Machine-learning estimates, not calculations

With ML-predicted r2SCAN+rVV10, we obtain for cubic barium stannate (110) with a tetragonal lead titanate (210) overlayer a work of separation of 2.05 J/m².

With ML-predicted r2SCAN+rVV10, we obtain for Fm-3m Ca(111) on P-3m1 Mg3Sb2(10-11) (remark: this method failed a lab check: work of separation) a work of separation of 1.08 J/m².

Calculations on orthorhombic lanthanum ferrite (100) with a cubic LaZn(100) overlayer with ML-predicted r2SCAN+rVV10 (remark: this method failed a lab check: work of separation) yield a work of separation of 2.18 J/m².

With ML-predicted r2SCAN+rVV10, we obtain for tetragonal diplatinum silicide (112) with an orthorhombic Pd7Se4(100) overlayer a work of separation of 2.42 J/m².

With ML-predicted r2SCAN+rVV10, we obtain for Immm Nb3B4(001) on Fm-3m TiC(100) a work of separation of 3.5 J/m².

Calculations on cubic beryllium sulfide (110) with a hexagonal tantalum digermanide (0001) overlayer with ML-predicted r2SCAN+rVV10 (remark: this method failed a lab check: work of separation) yield a work of separation of 0.75 J/m².

Calculations on tetragonal pentatantalum trisilicide (110) with a cubic nickel(111) overlayer with ML-predicted r2SCAN+rVV10 yield a work of separation of 4.47 J/m².

Calculations on cubic YPd3(110) with a hexagonal cadmium(10-10) overlayer with ML-predicted r2SCAN+rVV10 yield a work of separation of 2.99 J/m².

With ML-predicted r2SCAN+rVV10, we obtain for cubic cadmium sulfide (110) with a cubic magnesium stannide (111) overlayer a work of separation of 0.84 J/m².

Calculations on cubic hafnium oxide (111) with an orthorhombic yttrium fluoride (010) overlayer with ML-predicted r2SCAN+rVV10 yield a work of separation of 1.05 J/m².

Calculations on cubic Pd16S7(110) with a cubic Ir3Ge7(110) overlayer with ML-predicted r2SCAN+rVV10 yield a work of separation of 2.91 J/m².

With ML-predicted r2SCAN+rVV10, we obtain for tetragonal La2BiO2(101) with an orthorhombic Y4C5(010) overlayer a work of separation of 1.6 J/m².

Calculations on cubic zinc gallate (100) with an orthorhombic iron diphosphide (101) overlayer with ML-predicted r2SCAN+rVV10 yield a work of separation of 2.09 J/m².

With ML-predicted r2SCAN+rVV10, we obtain for cubic trinickel silicide (110) with a cubic trivanadium silicide (110) overlayer a work of separation of 6.16 J/m².

Calculations on Fd-3m ZrW2(111) on Fm-3m PtIn2(111) with ML-predicted r2SCAN+rVV10 yield a work of separation of 3.32 J/m².

Calculations on Pmmn Cu3Al(001) on P63/mmc Ti2GaC(0001) with ML-predicted r2SCAN+rVV10 yield a work of separation of 4.14 J/m².